ML-r2SCAN predicts that SrAcNd2Ru2S2O12 (space group Pmm2) has a bulk modulus of 128 GPa. ML-r2SCAN gives RaAl2As2O7 (space group R32) a static dielectric constant of 7.6. ML-r2SCAN predicts that Ta2W2B (space group Cmcm) has a bulk modulus of 285 GPa. ML-r2SCAN+rVV10 with HSE06 band edges gives TaB2 (10-11)/CsH (100) (remark: this method failed a lab check) an electron barrier of 1.31 eV. ML-r2SCAN with HSE06's shift gives Ga0.17As0.15Se0.68 glass (remark: a learned potential made the glass; this method failed a lab check) a predicted Tauc gap of 1.46 eV. ML-r2SCAN gives 4H-SiC (0001) with a TiS overlayer an interface energy of 1.65 J/m². ML-r2SCAN gives a (10-14) slab of LuScN2 (space group R-3m) (from the bulk band edges) an ionization energy of 3.62 eV. ML-HSE06 gives BaAgBi3 (space group Pmn21) a predicted band gap of 0.00 eV. ML-r2SCAN+rVV10 with HSE06 band edges gives Fm-3m ZrN(100) on Ibam SiS2(010) (remark: this method failed a lab check) an electron barrier of 0.80 eV. ML-r2SCAN predicts that TaCu2 (space group P6422) has a mean linear thermal expansion at 300 K of 9.5 ppm/K. ML-r2SCAN gives Nb0.36La0.34Zr0.19Bi0.11O1.955 glass (remark: a learned potential made the glass) a static dielectric constant of 24.2. ML-r2SCAN predicts that TlMn3Re3Se8 (space group P6322) has an electronic permittivity by r2SCAN of 10.6.